Machine-learning estimates for known or invented materials (not simulated directly).

1. Al3Sc(111) bonded to Zr-terminated orthorhombic perovskite-structured SrZrO3(010): ML-r2SCAN+rVV10 (remark: this method failed a lab check) work of interfacial separation per unit area 1.24 J/m^2
2. Au(001) bonded to calcite-structured MgCO3(10−14): ML-r2SCAN+rVV10 (remark: this method failed a lab check) work of interfacial separation per unit area 0.47 J/m^2
3. amorphous Zr68Ni32 oxide: ML-r2SCAN+rVV10 (remark: a learned potential made the glass) elastic modulus 134 GPa
4. Mg2P2Se6 (R-3), N on Se's site: ML-r2SCAN+rVV10 with HSE06 band edges (remark: further charges may be stable) acceptor level (0/-) above E_v 0.51 eV